These calculated values have been blurred a little, so none is exact

Calculations on Sc replacing a Ga atom next to the Ga vacancy in wurtzite GaN (P63mc) with approximate HSE06 (remark: Sc_Ga–v_Ga can rearrange into a lower defect) yield a ε(-1/-2) referenced to the valence band edge of 1.94 eV.
With approximate HSE06, we obtain for the O vacancy beside substitutional N on the O sublattice in rock-salt MgO (remark: N_O–v_O(+5) may not be converged) a +5/+2 ionization level above the VBM of 0.38 eV.
With approximate HSE06, we obtain for a vacant yttrium site in bixbyite Y2O3 a position of the 0/-3 level above the VBM of 1.87 eV.
Calculations on substitutional N on the O sublattice in monoclinic HfO2 with approximate HSE06 yield a transition level above valence band (+2/-1) of 2.23 eV.
Calculations on the nearest-neighbour pair of Mg substituting for Hf and Ta at a site normally held by Hf in HfZrO4 (Pc) (an ordered alloy) with approximate HSE06 yield a 0/-1 ionization level above the VBM of 0.89 eV.
With approximate HSE06, we obtain for N occupying one O site immediately neighbouring F occupying one O site in hafnon, HfSiO4 (remark: the host may rearrange around F_O–N_O(-2)) a (0/-2) level measured from the valence band maximum of 6.23 eV.
With approximate HSE06, we obtain for the 1NN complex of the N vacancy with a single Zr atom replacing Al in wurtzite AlN (P63mc) a E(0/-1) − E_VBM of 4.62 eV.
Calculations on the F_O-V_O complex in orthorhombic Si2N2O with approximate HSE06 (remark: at or just beyond a band edge in HSE06) yield a (-2/-3) level measured from the valence band maximum of 6.5 eV.
With approximate HSE06, we obtain for Mg in place of one Al atom next to a vacant Al site in α-Al2O3 (remark: Mg_Al–v_Al(0) can rearrange into a lower defect; Mg_Al–v_Al can rearrange into a lower defect) a thermodynamic 0/-1 level above the valence band of 0.97 eV.
With approximate HSE06, we obtain for the nearest-neighbour pair of one Si atom in place of a host La atom and Zr on the La sublattice in hexagonal La2O3 (remark: the host may rearrange around Si_La–Zr_La(+3)) a position of the +3/+2 level above the VBM of 0.83 eV.
With approximate HSE06, we obtain for a vacancy on the B sublattice immediately neighbouring a vacant N site in cubic BN a +1/0 level, VBM-referenced of 1.52 eV.
Calculations on Zn substituting for Ga and the Zn_Ga substitutional defect side by side in InGaZnO4 (P2/m) (an ordered alloy) with approximate HSE06 yield a (0/-1) level measured from the valence band maximum of 0.35 eV.
Calculations on a carbon atom occupying a phosphorus site next to the indium vacancy in zinc-blende InP (F-43m) with approximate HSE06 (remark: C_P–v_In(+1) can rearrange into a lower defect; C_P–v_In(0) can rearrange into a lower defect; C_P–v_In can rearrange into a lower defect) yield a transition level above valence band (+1/0) of 0.47 eV.
Calculations on yttrium replacing a titanium atom next to yttrium on the titanium site in anatase TiO2 with approximate HSE06 yield a transition level above valence band (0/-1) of 1.55 eV.
With approximate HSE06, we obtain for a Ga_Ge substitution beside arsenic on the germanium site in rutile GeO2 (P42/mnm) (remark: at or just beyond a band edge in HSE06) a 0/-2 thermodynamic level (from VBM) of 3.71 eV.
With approximate HSE06, we obtain for a complex of N replacing an O atom and a Zn_In substitution in bixbyite In2O3 a +2/+1 level, VBM-referenced of 1.84 eV.
Calculations on a complex of substitutional gallium on the arsenic sublattice and nitrogen replacing an arsenic atom in zinc-blende GaAs with approximate HSE06 yield an energy of the +1/0 transition above the valence band top of 0.3 eV.
Calculations on As on the Si sublattice next to the As-on-Si substitution in zinc-blende SiGe (F-43m) (an ordered alloy) with approximate HSE06 (remark: As_Si–As_Si(+2) can rearrange into a lower defect; As_Si–As_Si can rearrange into a lower defect) yield an energy of the +2/+1 transition above the valence band top of 0.5 eV.
Calculations on a single Zn atom replacing Ga adjacent to the S_O substitutional defect in beta-Ga2O3 (C2/m) with approximate HSE06 yield a transition level above valence band (+3/+1) of 1.17 eV.
Calculations on substitutional P on the C site in the first coordination shell of one Ti atom in place of a host Si atom in 4H-SiC with approximate HSE06 yield a thermodynamic charge transition level (+1/0) from the valence band of 2.7 eV.
Calculations on interstitial F next to interstitial F in α-quartz SiO2 with approximate HSE06 (remark: the host may rearrange around F_i–F_i(0)) yield a position of the 0/-2 level above the VBM of 3.22 eV.
Calculations on a nearest-neighbor pair of a H interstitial and O on the S site in bulk 2H-WS2 with approximate HSE06 yield a thermodynamic charge transition level (+1/0) from the valence band of 1.01 eV.
Calculations on a N atom occupying an O site beside Mg substituting for Al in rhombohedral LaAlO3 with approximate HSE06 (remark: Mg_Al–N_O(+1) has rearranged away from the named sites; the host may rearrange around Mg_Al–N_O(+1)) yield a E(+2/+1) − E_VBM of 0.8 eV.
With approximate HSE06, we obtain for a Sr_Zr substitution beside Ge substituting for Zr in monoclinic ZrO2 a ε(-2/-4) − E_V of 3.99 eV.